Predictions of a model fitted to DFT.

ML-r2SCAN+U predicts that Fe3CrS6 [Amm2] has a formation enthalpy of -0.57 eV per atom.

ML-DFT-r2SCAN predicts that SrCd2BiN3 [C2/m] has a formation enthalpy of -0.10 eV per atom.

ML-HSE06+D3 gives Rb10Se4S [P4/n] a formation enthalpy of -1.19 eV per atom.

ML-r2SCAN+rVV10 predicts that La8MgNi7O16F8 [P-1] has a formation enthalpy of -3.02 eV per atom.

ML-DFT-r2SCAN predicts that La3BiO3 [C2/m] has a formation enthalpy of -3.03 eV per atom.

ML-DFT-r2SCAN predicts that Sr8Mo8O31(O2) [P1] has a formation enthalpy of -2.64 eV per atom.

ML-r2SCAN+rVV10 predicts that PtAg3 [P4/mnc] has a formation enthalpy of 0.00 eV per atom.

ML-DFT-r2SCAN predicts that Sr2AgSn2 [Pc] has a formation enthalpy of -0.62 eV per atom.

ML-DFT-r2SCAN gives Y3FeAl3Si2 [P-62m] a formation enthalpy of -0.65 eV per atom.

ML-DFT-r2SCAN predicts that Ag4Zn3Al [P321] has a formation enthalpy of -0.02 eV per atom.

ML-DFT-r2SCAN predicts that Ta6NbV3Se8 [Pmm2] has a formation enthalpy of -0.76 eV per atom.

ML-DFT-r2SCAN gives Ba5NiAu [C2/c] a formation enthalpy of -0.18 eV per atom.

ML-DFT-r2SCAN gives Ti5ZnSn3 [P63/mcm] a formation enthalpy of -0.42 eV per atom.

ML-DFT-r2SCAN gives ZnAs2 [I41/amd] a formation enthalpy of -0.10 eV per atom.

ML-DFT-r2SCAN gives RbCaV2N7 [P21] a formation enthalpy of -0.69 eV per atom.

ML-r2SCAN0 gives Sr7LaY7PdO16 [Cm] a formation enthalpy of -3.18 eV per atom.

ML-DFT-r2SCAN gives CoNi3BW5 [P2/m] a formation enthalpy of -0.04 eV per atom.

ML-r2SCAN+rVV10 gives NbP2AuF17 [P-1] a formation enthalpy of -2.70 eV per atom.

ML-r2SCAN+rVV10 gives Tl2MoBr6 [R-3] a formation enthalpy of -0.82 eV per atom.

ML-DFT-r2SCAN predicts that Sc5Ge2 [C2/c] has a formation enthalpy of -0.62 eV per atom.

ML-DFT-r2SCAN gives Ca2Zn3In4Si3Ag6Te20 [I-4] a formation enthalpy of -0.44 eV per atom.

ML-DFT-r2SCAN predicts that BiIrS [P21/c] has a formation enthalpy of -0.35 eV per atom.

ML-r2SCAN+U gives Cu3WO5 [Pmmm] a formation enthalpy of -1.23 eV per atom.

ML-DFT-r2SCAN predicts that ZrTa2C3 [C2/c] has a formation enthalpy of -0.84 eV per atom.